At the ML-r2SCAN level, YBS3O12 (C2/c) shows a hole effective mass of 15.7 m0.
At the ML-HSE06 level, amorphous As75Sc13Al12 oxynitride with 34% N (remark: a learned potential made the glass) shows a predicted band gap (tail states included) of 3.45 eV.
According to ML-r2SCAN, BeZn₁₁Mg₄S₁₆ (I-42m, tetragonal) has a formation enthalpy of -1.14 eV per atom.
At the ML-r2SCAN+rVV10 level, YNd₅O₆Te₃ (Imm2, orthorhombic) shows a formation enthalpy of -3.23 eV per atom.
At the ML-r2SCAN level, MgTlSi2Ru2 (I4/mmm) shows a formation enthalpy of -0.37 eV per atom.
At the ML model of the study of adsorption in HSE06 (starting from r2SCAN's structures) level, the (100) face of NiAgY₂O₅ (P2₁/c, monoclinic) shows an OH adsorption energy (HSE06) of 0.78 eV.
According to ML-r2SCAN with HSE06's shift, amorphous Ga-doped Al₂O₃ (6 cation % Ga) (remark: a learned potential made the glass; this method failed a lab check) has a predicted Tauc-plot optical bandgap of 5.19 eV.
According to ML-r2SCAN, the (210) face of manganese monosilicide (MnSi) (P2₁3, cubic) has a γ_surf of 1.97 J m⁻².
At the ML-r2SCAN+rVV10 level, a-MgYON (50.2 at.% Mg, 4.4 at.% Y, 22.7 at.% O and 22.7 at.% N) (remark: a learned potential made the glass) shows a mass density ρ_m of 3.04 g/cm^3.
According to ML-r2SCAN, amorphous Al45Ta31Ga24 oxide (remark: a learned potential made the glass) has an E_form of -2.88 eV per atom.
At the ML-r2SCAN level, Ga₆La₄O₁₅ (Cm, monoclinic) shows a hole effective mass of 7.2 m0.
At the ML-r2SCAN+rVV10 level, the (111) face of Tl₂NbLiGeS₇ (P2₁, monoclinic) shows a γ_surf of 0.30 J m⁻².
According to ML-r2SCAN+rVV10, ordered BaThSb₀.₅As₁.₅ (R-3m, rhombohedral) has a shear elastic modulus of 35.5 GPa.
At the ML-r2SCANh level, CdSe (F-43m) shows a static relative permittivity of 9.5.
According to ML-r2SCAN, GaNi6P6 (Immm) has an incompressibility of 167 GPa.
According to ML-r2SCAN, the (10-12) face of ScMg₂KS₄ (P-3m1, trigonal) has an ionization energy of 5.12 eV.